- NaMn4SO6 (space group #137): ML-r²SCAN+U hole effective mass 3.8 m_0